Machine-learning estimates for materials that may not exist (not first-principles results)

Calculations on Sr$_2$Mg$_6$Sn$_3$ in #189 with ML-r²SCAN yield a width of hyperbolic range of 0.000 eV.

With ML-r²SCAN, we obtain for AlMo$_2$Ir$_3$ in #47 a width of hyperbolic range of 0.000 eV.

Calculations on NbPd$_9$Zn$_2$ in #123 with ML-r²SCAN yield a width of hyperbolic range of 0.000 eV.

With ML-r²SCAN, we obtain for Ta$_{15}$TiNb$_{11}$Mo in #123 a width of hyperbolic range of 0.000 eV.

With ML-r²SCAN, we obtain for Sn$_3$Sb$_2$IrO$_7$ in #15 a width of hyperbolic range of 0.432 eV.

Calculations on Mg$_7$Si$_2$Al$_2$ in #12 with ML-r²SCAN yield a width of hyperbolic range of 0.000 eV.

With ML-r²SCAN, we obtain for Co3NiRh4 in I4/mmm a width of hyperbolic range of 0.000 eV.

Calculations on Ba4RhZn2Al in R-3m with ML-r²SCAN yield a width of hyperbolic range of 0.000 eV.

With ML-r²SCAN+rVV10, we obtain for Sr2YZnN in P4/mmm a width of hyperbolic range of 0.000 eV.

Calculations on Mg5Pd2Ag in Pbam with ML-r²SCAN yield a width of hyperbolic range of 0.000 eV.

Calculations on La3Ir12Pd3Rh2 in C2/c with ML-r²SCAN yield a width of hyperbolic range of 0.000 eV.

With ML-r²SCAN, we obtain for ZrCo$_2$Ni$_4$Pt$_2$ in #22 a width of hyperbolic range of 0.000 eV.

With ML-r²SCAN, we obtain for Sm4Co3Ga16 in P4/mmm a width of hyperbolic range of 0.000 eV.

With ML-r²SCAN, we obtain for RhBiFe in #14 a width of hyperbolic range of 0.000 eV.

Calculations on CuRh$_6$Sb in #123 with ML-r²SCAN yield a width of hyperbolic range of 0.000 eV.

With ML-r²SCAN, we obtain for Mg$_3$Rh$_4$As in #139 a width of hyperbolic range of 0.000 eV.

With ML-r²SCAN, we obtain for Ba2Au7Ge in P-4m2 a width of hyperbolic range of 0.000 eV.

With ML-r²SCAN, we obtain for Cs$_6$Rb$_3$AuO in #40 a width of hyperbolic range of 0.000 eV.

Calculations on CaPt$_2$As in #59 with ML-r²SCAN yield a width of hyperbolic range of 0.049 eV.

With ML-r²SCAN, we obtain for Sc$_2$Ru$_3$Si$_5$ in #72 a width of hyperbolic range of 0.000 eV.

With ML-r²SCAN, we obtain for Rh$_6$GaGe in #123 a width of hyperbolic range of 0.000 eV.

With ML-r²SCAN, we obtain for BaCoRhSi$_2$ in #119 a width of hyperbolic range of 0.000 eV.

Calculations on BaTiGaP$_2$ in #119 with ML-r²SCAN yield a width of hyperbolic range of 0.000 eV.

Calculations on LaInPo in #129 with ML-r²SCAN yield a width of hyperbolic range of 0.001 eV.